Properties predicted by machine learning for real and hypothetical materials (not calculations):

[ML-r2SCAN meta-GGA] interface between PtPb4 and Si (001): interface energy = 0.62 J/m²
[ML-r2SCAN meta-GGA] interface between IrO2 and O-terminated diamond (110): interface energy = 0.05 J/m²
[ML-r2SCAN meta-GGA] interface between YIn and GaN (000-1): interface energy = 0.36 J/m²
[ML-r2SCAN meta-GGA] interface between LaZn5 and AlGaN2 (10-10): interface energy = 0.87 J/m²
[ML-r2SCAN meta-GGA] interface between NbB2 and AlGaN2 (000-1): interface energy = 0.14 J/m²
[ML-r2SCAN meta-GGA] TaPt2 on Si(111), with segregated H: interface energy = 0.28 J/m²
[ML-r2SCAN meta-GGA] Ni2In on O-terminated diamond(111): interface energy = -2.42 J/m²
[ML-r2SCAN meta-GGA] ScRe2 on SiGe(110): interface energy = 0.24 J/m²
[ML-r2SCAN meta-GGA] interface between YCu2 and AlGaAs2 (110): interface energy = -0.61 J/m²
[ML-r2SCAN meta-GGA] interface between MnSi and Ga2AsP (110): interface energy = 2.15 J/m²
[ML-r2SCAN meta-GGA] interface between NbSn2 and CdZnTe2 (110): interface energy = 0.84 J/m²
[ML-r2SCAN meta-GGA] interface between YAu and c-BN (001): interface energy = 2.37 J/m²
[ML-r2SCAN meta-GGA] interface between TiSi and GaP (110): interface energy = 0.74 J/m²
[ML-r2SCAN meta-GGA] ErS on SiGe(001): interface energy = 0.55 J/m²
[ML-r2SCAN meta-GGA] interface between Zr3Si2 and BP (110): interface energy = 1.05 J/m²
[ML-r2SCAN meta-GGA] interface between AuCu3 and Ga2AsSb (110): interface energy = 0.70 J/m²
[ML-r2SCAN meta-GGA] interface between VP and AlN (10-10): interface energy = 2.58 J/m²
[ML-r2SCAN meta-GGA] interface between ZrOs2 and GaN (10-10): interface energy = 1.08 J/m²
[ML-r2SCAN meta-GGA] interface between PdBi2 and InAs (001): interface energy = 0.65 J/m²
[ML-r2SCAN meta-GGA] WRh3 on GaN(000-1): interface energy = 1.54 J/m²
[ML-r2SCAN meta-GGA] interface between ZrNi2Si2 and CdZnTe2 (001): interface energy = 1.04 J/m²
[ML-r2SCAN meta-GGA] TiPt8 on Si(111): interface energy = -1.77 J/m²
[ML-r2SCAN meta-GGA] interface between CaBi2 and GaAs (110): interface energy = 0.01 J/m²
[ML-r2SCAN meta-GGA] Zr2Ag on Si(110), with segregated Hf: interface energy = -0.86 J/m²